All values below are estimates from a machine-learned model of what the named method would give, not calculations or measurements. Some random noise has been added.

Surrogate r²SCAN predicts the segregation energy (final minus initial energy as the dopant leaves the semiconductor interior for the best interface site) for interstitial Ti at the interface between CoSi2 and Ge(111) (remark: an idealized interface) to be -3.3 eV.
For a substitutional Zn atom in the interfacial region of LaPd3 (relaxed from COD 1523422)/Si(100) (remark: an idealized interface), the dopant segregation energy (best interface site relative to the semiconductor interior, negative if the interface is preferred) at the surrogate r²SCAN level of theory is -2.44 eV.
The predicted interface segregation energy (referenced to the dopant inside the semiconductor, negative if the best interface site attracts it) for substitutional In in the interfacial region of TaGe2 (CrSi2 type)/Ge(111) (remark: an idealized interface), using surrogate r²SCAN, is -1.1 eV.
Surrogate r²SCAN interface segregation energy for the Pd5In3/Si(111) interface with the Ru_i defect (remark: an idealized interface): about -1.8 eV.
As for one Sb atom in place of a host Si atom at the plane of contact between YRh5 (relaxed from COD 1523668) and Si(110) (remark: an idealized interface), the segregation energy per dopant atom with surrogate r²SCAN comes out at about -1.5 eV.
Surrogate r²SCAN puts the interfacial segregation energy for a single N interstitial at the interface of Si(100) with an overlayer of Sc3Si5 (AlB2 type with ordered vacancies) (remark: an idealized interface) at -2.22 eV.
For a substitutional Te atom at an interface site in the EuSi2 (ThSi2 type)/Si(100) stack (remark: an idealized interface), the surrogate r²SCAN energy of segregation (dopant at the optimal interface site minus dopant in the semiconductor) is about -4.1 eV.
Density functional theory with surrogate r²SCAN puts the dopant segregation energy for an interstitial O atom at the Ge(110) face beneath a layer of MoSi2 (remark: an idealized interface) at -1.1 eV.
The surrogate r²SCAN value of the segregation energy for an extra F atom between lattice sites placed at the Pd2Ga-on-Si(110) interface (remark: an idealized interface) is -1.1 eV.
We report the surrogate r²SCAN best-site segregation energy (interface minus semiconductor interior) for interstitial Nb at an interface site in the WNi4 (relaxed from COD 1523560)/Si(110) stack (remark: an idealized interface) as -2.0 eV.
With surrogate r²SCAN, the segregation energy (energy change on moving the dopant from inside the semiconductor to its most stable interface site) for Te on the Si sublattice at the interface that Si(100) forms with LaSn3 (relaxed from COD 5910073) (remark: an idealized interface) is -2.3 eV.
Evaluating the energy of segregation (dopant at the optimal interface site minus dopant in the semiconductor) for PdGe on Ge(111) with one H atom in an interstitial position at the interface (remark: an idealized interface) with surrogate r²SCAN gives -1.7 eV.
If you need the dopant segregation energy (best interface site relative to the semiconductor interior, negative if the interface is preferred) for the In0.8Nb0.2O1.7/Si(100) interface with In on a host lattice site (remark: an idealized interface; a learned potential made the glass), surrogate r²SCAN gives -0.5 eV.
Turning to N substituting for Si at the NiSb/Si(100) interface (remark: an idealized interface), the surrogate r²SCAN interface segregation energy (referenced to the dopant inside the semiconductor, negative if the best interface site attracts it) amounts to -1.6 eV.
Surrogate r²SCAN predicts the segregation energy (minimum dopant energy over interface sites minus its energy within the semiconductor) for substitutional P on the Ge site where YSi meets Ge(100) (remark: an idealized interface) to be -1.75 eV.
In this work, the solute segregation energy (energy with the dopant at its preferred interface site less that with it in the semiconductor) for an interface between Cd and Si(100) containing one B atom in an interstitial position (remark: an idealized interface) at the surrogate r²SCAN level is -2.5 eV.
